Estimated by a model fitted to DFT

| Formula | Functional | Remark | Ideal work of separation [J m-2] |
|---|---|---|---|
| ZnSe₂(110) (Pa-3)/Ca₂PI(10-14) (R-3m) stack | ML-r²SCAN+rVV10 | - | 1 |
| Re(10-11) (P6₃/mmc)/RbAlF₄(100) (P4/mbm) stack | ML-r²SCAN+rVV10 | this method failed a lab check: work of separation | 0.5 |
| MoO₂(001) (P4₂/mnm)/SrCaSn(100) (Pnma) stack | ML-r²SCAN+rVV10 | this method failed a lab check: work of separation | 1.7 |
| Fm-3m Pt(100) on Fm-3m ScSe(100) | ML-r²SCAN+rVV10 | - | 3.7 |
| Fd-3m Fe3O4(110) on P-4m2 InGaAs2(112) [zincblende (110)] | ML-r²SCAN+rVV10 | this method failed a lab check: work of separation | 1.1 |
| LaZn(110) (Pm-3m)/Ca₂Al₂O₅(010) (Ima2) stack | ML-r²SCAN+rVV10 | this method failed a lab check: work of separation | 1.8 |
| Ho(10-10) (P6₃/mmc)/MoSe₂(0001) (P6₃/mmc) stack | ML-r²SCAN+rVV10 | this method failed a lab check: work of separation | 1.5 |
| PrN(100) (Fm-3m)/CuCl(100) (F-43m) stack | ML-r²SCAN+rVV10 | - | 1.2 |
| Co₂MnGa(110) (Fm-3m)/In(001) (I4/mmm) stack | ML-r²SCAN+rVV10 | - | 2.1 |
| DyH₂(111) (Fm-3m)/ZrB₂(10-11) (P6/mmm) stack | ML-r²SCAN+rVV10 | - | 2.2 |
| Co₂MnGe(111) (Fm-3m)/DyH₂(111) (Fm-3m) stack | ML-r²SCAN+rVV10 | - | 2.6 |
| K(100) (Im-3m)/Mo₂N(001) (I4₁/amd) stack | ML-r²SCAN+rVV10 | - | 0.8 |
| Al(110) (Fm-3m)/KSmS₂(10-14) (R-3m) stack | ML-r²SCAN+rVV10 | this method failed a lab check: work of separation | 0.8 |
| R-3 MgTiO3(01-12) on I-42d AgInSe2(101) | ML-r²SCAN+rVV10 | - | 0.6 |
| Tm₂O₂S(0001) (P-3m1)/BPO₄(100) (I-4) stack | ML-r²SCAN+rVV10 | - | 0.7 |
| HoN(100) (Fm-3m)/K₂PtCl₆(100) (Fm-3m) stack | ML-r²SCAN+rVV10 | - | 0.4 |
| MoS₂(0001) (P6₃/mmc)/TlBiTe₂(01-12) (R-3m) stack | ML-r²SCAN+rVV10 | - | 0.2 |
| Mg(0001) (P6₃/mmc)/LaB₆(111) (Pm-3m) stack | ML-r²SCAN+rVV10 | - | 1.1 |
| LuMg(111) (Pm-3m)/Tc(10-10) (P6₃/mmc) stack | ML-r²SCAN+rVV10 | - | 4 |
| AlTi₄N₃(0001) (P6₃/mmc)/SrPd₅(10-10) (P6/mmm) stack | ML-r²SCAN+rVV10 | - | 5 |
| Li₂S(111) (Fm-3m)/MoS₂(0001) (P6₃/mmc) stack | ML-r²SCAN+rVV10 | - | 0.3 |
| Fm-3m ThO2(110) on P4/nmm NdOCl(001) | ML-r²SCAN+rVV10 | - | 0.5 |
| K(111) (Im-3m)/As₂Te₃(001) (C2/m) stack | ML-r²SCAN+rVV10 | this method failed a lab check: work of separation | 1 |
| Nb₃Te(111) (Pm-3n)/Bi₂Te₂Se(0001) (R-3m) stack | ML-r²SCAN+rVV10 | this method failed a lab check: work of separation | 2 |
| PtSi(011) (Pnma)/RuSb₂(010) (Pnnm) stack | ML-r²SCAN+rVV10 | this method failed a lab check: work of separation | 1.9 |
| W₂C(101) (Pbcn)/SrF₂(111) (Fm-3m) stack | ML-r²SCAN+rVV10 | this method failed a lab check: work of separation | 0.9 |
| Cr₃C₂(001) (Pnma)/CaSnO₃(010) (Pnma) stack | ML-r²SCAN+rVV10 | this method failed a lab check: work of separation | 3 |
| ThTe(110) (Pm-3m)/LaN(100) (Fm-3m) stack | ML-r²SCAN+rVV10 | this method failed a lab check: work of separation | 1.7 |
| P63/mmc NbSe2(0001) on P-3m1 CaMg2Sb2(0001) | ML-r²SCAN+rVV10 | this method failed a lab check: work of separation | 0.7 |
| BiOBr(001) (P4/nmm)/Sb₂Se₃(100) (Pnma) stack | ML-r²SCAN+rVV10 | - | 0.2 |
| V₂AlC(0001) (P6₃/mmc)/Nb₅Si₃(101) (I4/mcm) stack | ML-r²SCAN+rVV10 | - | 4.9 |
| RuAl(110) (Pm-3m)/RbI(110) (Fm-3m) stack | ML-r²SCAN+rVV10 | this method failed a lab check: work of separation | 0.6 |